At the ML-r2SCAN with HSE06's shift level, amorphous Ta47Ir25Zr23Ba5 oxide (remark: a learned potential made the glass; this method failed a lab check) shows an estimated Tauc gap of 4.2 eV.
According to ML-r2SCAN with HSE06's shift, amorphous indium-antimony-selenium (12 at.% In, 24 at.% Sb and 64 at.% Se) (remark: a learned potential made the glass; this method failed a lab check) has an estimated Tauc gap of 1.3 eV.
At the ML-r2SCAN with HSE06's shift level, a-Si13.8Ge11.7Al8.1Y6.9O31.5N28 (remark: a learned potential made the glass; this method failed a lab check) shows an estimated Tauc gap of 4.2 eV.
According to ML-r2SCAN with HSE06's shift, a-Al34.5P4.3Hf4.3O28.4N28.4 (remark: a learned potential made the glass; this method failed a lab check) has an estimated Tauc gap of 4.3 eV.
According to ML-r2SCAN with HSE06's shift, a-Al32.1Hf6.5Zr4.8O28.3N28.3 (remark: a learned potential made the glass; this method failed a lab check) has an estimated Tauc gap of 3.8 eV.
At the ML-r2SCAN with HSE06's shift level, a-Al41.4O51.6N7 (remark: a learned potential made the glass; this method failed a lab check) shows an estimated Tauc gap of 5.0 eV.
At the ML-r2SCAN with HSE06's shift level, amorphous zirconium-antimony-selenium-sulfur (4 at.% Zr, 24 at.% Sb, 65 at.% Se and 7 at.% S) (remark: a learned potential made the glass; this method failed a lab check) shows an estimated Tauc gap of 1.2 eV.
According to ML-r2SCAN with HSE06's shift, amorphous silicon-selenium-sulfur (38 at.% Si, 37 at.% Se and 25 at.% S) (remark: a learned potential made the glass; this method failed a lab check) has an estimated Tauc gap of 2.7 eV.
According to ML-r2SCAN with HSE06's shift, amorphous La-doped CaO (10 cation % La) (remark: a learned potential made the glass; this method failed a lab check) has an estimated Tauc gap of 4.3 eV.
According to ML-r2SCAN with HSE06's shift, a-Hf-Ti-Al-Zr-O (cation ratio Hf:Ti:Al:Zr = 50:30:11:9) (remark: a learned potential made the glass; this method failed a lab check) has an estimated Tauc gap of 4.3 eV.
According to ML-r2SCAN with HSE06's shift, amorphous silicon-antimony-selenium (8 at.% Si, 36 at.% Sb and 56 at.% Se) (remark: a learned potential made the glass; this method failed a lab check) has an estimated Tauc gap of 1.3 eV.
At the ML-r2SCAN with HSE06's shift level, a-Si-B-Zr-O (cation ratio Si:B:Zr = 59:37:4) (remark: a learned potential made the glass; this method failed a lab check) shows an estimated Tauc gap of 6.6 eV.
At the ML-r2SCAN with HSE06's shift level, a-La-Nb-Sr-O (cation ratio La:Nb:Sr = 54:37:9) (remark: a learned potential made the glass; this method failed a lab check) shows an estimated Tauc gap of 4.7 eV.
At the ML-r2SCAN with HSE06's shift level, amorphous Hf70Pb30 oxynitride with 30% N (remark: a learned potential made the glass; this method failed a lab check) shows an estimated Tauc gap of 3.0 eV.
According to ML-r2SCAN with HSE06's shift, amorphous N39Hf35Ta26 oxide (remark: a learned potential made the glass; this method failed a lab check) has an estimated Tauc gap of 4.3 eV.
At the ML-r2SCAN with HSE06's shift level, amorphous germanium-silicon-tellurium-selenium (52 at.% Ge, 6 at.% Si, 25 at.% Te and 17 at.% Se) (remark: a learned potential made the glass; this method failed a lab check) shows an estimated Tauc gap of 0.5 eV.
At the ML-r2SCAN with HSE06's shift level, amorphous germanium-tellurium-sulfur (29 at.% Ge, 21 at.% Te and 50 at.% S) (remark: a learned potential made the glass; this method failed a lab check) shows an estimated Tauc gap of 1.3 eV.
According to ML-r2SCAN with HSE06's shift, amorphous La52Hf39Pb9 oxide (remark: a learned potential made the glass; this method failed a lab check) has an estimated Tauc gap of 4.2 eV.
At the ML-r2SCAN with HSE06's shift level, amorphous phosphorus-selenium-sulfur (25 at.% P, 68 at.% Se and 7 at.% S) (remark: a learned potential made the glass; this method failed a lab check) shows an estimated Tauc gap of 1.7 eV.
According to ML-r2SCAN with HSE06's shift, amorphous Zr53Ba25Nb22 oxide (remark: a learned potential made the glass; this method failed a lab check) has an estimated Tauc gap of 4.8 eV.
According to ML-r2SCAN with HSE06's shift, a-Zn27.2Y11.5Al9.1O40.8N11.5 (remark: a learned potential made the glass; this method failed a lab check) has an estimated Tauc gap of 3.0 eV.
According to ML-r2SCAN with HSE06's shift, a-Al-Nb-O (cation ratio Al:Nb = 54:46) (remark: a learned potential made the glass; this method failed a lab check) has an estimated Tauc gap of 4.4 eV.
According to ML-r2SCAN with HSE06's shift, amorphous gallium-germanium-tellurium (52 at.% Ga, 12 at.% Ge and 36 at.% Te) (remark: a learned potential made the glass; this method failed a lab check) has an estimated Tauc gap of 0.8 eV.
According to ML-r2SCAN with HSE06's shift, a-Si28.1Hf9.4O38.2N24.4 (remark: a learned potential made the glass; this method failed a lab check) has an estimated Tauc gap of 4.3 eV.
At the ML-r2SCAN with HSE06's shift level, amorphous niobium-arsenic-antimony-tellurium (13 at.% Nb, 14 at.% As, 3 at.% Sb and 70 at.% Te) (remark: a learned potential made the glass; this method failed a lab check) shows an estimated Tauc gap of 0.7 eV.
According to ML-r2SCAN with HSE06's shift, amorphous Sn56W24Si20 oxide (remark: a learned potential made the glass; this method failed a lab check) has an estimated Tauc gap of 3.8 eV.
According to ML-r2SCAN with HSE06's shift, a-(Zr0.68Si0.32)O2 (remark: a learned potential made the glass; this method failed a lab check) has an estimated Tauc gap of 5.3 eV.
According to ML-r2SCAN with HSE06's shift, a-Si27.7Ca14.9O31.6N25.8 (remark: a learned potential made the glass; this method failed a lab check) has an estimated Tauc gap of 5.1 eV.
According to ML-r2SCAN with HSE06's shift, amorphous gallium-silicon-selenium (33 at.% Ga, 24 at.% Si and 43 at.% Se) (remark: a learned potential made the glass; this method failed a lab check) has an estimated Tauc gap of 1.5 eV.
At the ML-r2SCAN with HSE06's shift level, a-Zn-In-W-O (cation ratio Zn:In:W = 71:18:11) (remark: a learned potential made the glass; this method failed a lab check) shows an estimated Tauc gap of 2.9 eV.
According to ML-r2SCAN with HSE06's shift, amorphous Hf81Si11Zr6Ta2 oxide (remark: a learned potential made the glass; this method failed a lab check) has an estimated Tauc gap of 5.4 eV.
At the ML-r2SCAN with HSE06's shift level, a-Ta-La-Si-O (cation ratio Ta:La:Si = 69:16:15) (remark: a learned potential made the glass; this method failed a lab check) shows an estimated Tauc gap of 4.9 eV.